## amorphous Hf34Zr32Y21Ti13 oxide
ML-r²SCAN+rVV10 results
remark: a learned potential made the glass
Young's modulus: 135 GPa

## non-crystalline GeO2-HfO2-TiO2 (molar ratio 65:26:9)
ML-r²SCAN+rVV10 results
remark: a learned potential made the glass
Young's modulus: 71 GPa

## amorphous Ta81Ni19 oxide
ML-r²SCAN+rVV10 results
remark: a learned potential made the glass
Young's modulus: 95 GPa

## amorphous Sn69Ni31 oxide
ML-r²SCAN+rVV10 results
remark: a learned potential made the glass
Young's modulus: 125 GPa

## a-Co67Nb26P7 (at.%)
ML-r²SCAN results
remark: a learned potential made the glass; the modulus is about 15% above a fully relaxed glass's
Young's modulus: 164 GPa

## amorphous B80W20 oxide
ML-r²SCAN+rVV10 results
remark: a learned potential made the glass
Young's modulus: 33 GPa

## non-crystalline ZrO0.71N0.86
ML-r²SCAN+rVV10 results
remark: a learned potential made the glass
Young's modulus: 152 GPa

## non-crystalline Sn20Si15Sb32Te33 (at.%)
ML-r²SCAN+rVV10 results
remark: a learned potential made the glass
Young's modulus: 29 GPa

## non-crystalline Nb2O5–WO3–Ga2O3 (67.5 mol% Nb2O5, 24.6 mol% WO3, 7.9 mol% Ga2O3)
ML-r²SCAN+rVV10 results
remark: a learned potential made the glass
Young's modulus: 53 GPa

## non-crystalline TeO2–Al2O3 (88.9 mol% TeO2, 11.1 mol% Al2O3)
ML-r²SCAN+rVV10 results
remark: a learned potential made the glass
Young's modulus: 49 GPa

## amorphous Sr49Hf37Al14 oxide
ML-r²SCAN+rVV10 results
remark: a learned potential made the glass
Young's modulus: 82 GPa

## non-crystalline Si0.91Zr0.09O0.84N0.77
ML-r²SCAN+rVV10 results
remark: a learned potential made the glass
Young's modulus: 153 GPa